Estimated by a model fitted to DFT

Substitutional Be on the Hf sublattice paired with interstitial Be in zircon-type HfSiO4 was studied in ML-predicted HSE06, where its binding energy for Be_Hf(-2) + Be_i(0) → Be_Hf–Be_i(-2) equals 1.11 eV.
A complex of Ga at a Si site and a P atom occupying a Si site in diamond cubic Si was studied in estimated HSE06, where its complex binding energy with E_F at the valence band's top equals 0.78 eV.
Within ML-HSE06, the C_Al-Cl_N complex in 2H-AlN is found to have a fixed-charge binding energy (q = -3) of 5.22 eV.
The C_Sn substitutional defect and Zn substituting for Sn on neighbouring sites in rutile SnO2 was studied in ML-HSE06, where its association energy for C_Sn(+1) + Zn_Sn(+1) → C_Sn–Zn_Sn(+2) equals 1.1 eV.
Within ML-predicted HSE06, a F atom occupying an O site beside B in place of one Hf atom in monoclinic HfO2 is found to have a neutral complex dissociation energy of 5.4 eV.
The Mo_Ga-H_i pair in β-Ga2O3 was studied in surrogate HSE06, where its neutral complex dissociation energy equals 0.1 eV.
Interstitial Be paired with a Co_i interstitial in wurtzite GaN was studied in estimated HSE06, where its binding energy for Be_i(+2) + Co_i(+1) → Be_i–Co_i(+3) equals -0.74 eV.
Within surrogate HSE06, the first-neighbour pair formed by an interstitial Li atom and interstitial Li in α-quartz SiO2 is found to have a charge-conserving binding energy for Li_i(-1) + Li_i(+1) → Li_i–Li_i(0) of 2.42 eV.
Ca on Hf's site next to Si on Zr's site in Hf0.5Zr0.5O2 in hafnia's polar orthorhombic form, with Hf and Zr in alternate (001) planes was studied in ML-HSE06, where its binding energy of the -2 complex equals 0.54 eV.
Substitutional Na on the Cd site in the first coordination shell of Li substituting for Cd in zinc-blende CdTe was studied in estimated HSE06, where its pair binding energy at total charge -2 equals -0.29 eV.
Within estimated HSE06, Ta on Al's site next to interstitial K in rhombohedral perovskite LaAlO3 is found to have a reaction energy gain for Ta_Al(+1) + K_i(+1) → Ta_Al–K_i(+2) of -0.01 eV.
A Cr atom at an interstitial site beside Nb replacing a Zn atom in wurtzite ZnO was studied in ML-HSE06, where its binding energy (positive if they attract) (between neutral defects) equals 0.6 eV.
Within estimated HSE06, an Au atom occupying a Ge site next to a H interstitial in zinc-blende SiGe (an ordered alloy) is found to have a binding energy with pair and constituents neutral of 1.44 eV.
Within estimated HSE06, a nearest-neighbor pair of an extra, interstitial Mg atom and a C_O substitution in rock-salt MgO is found to have a stabilization energy of the pair in C_O(-1) + Mg_i(+2) → C_O–Mg_i(+1) of 2.17 eV.
The Si_Zr-Fe_i pair in monoclinic ZrO2 was studied in surrogate HSE06, where its complex binding energy, Si_Zr(0) + Fe_i(+1) → Si_Zr–Fe_i(+1) equals 0.96 eV.
A nearest-neighbor pair of a Ni interstitial and a C_N substitution in Si2N2O (Cmc21) was studied in ML-estimated HSE06, where its binding energy associated with C_N(0) + Ni_i(+1) → C_N–Ni_i(+1) equals 0.8 eV.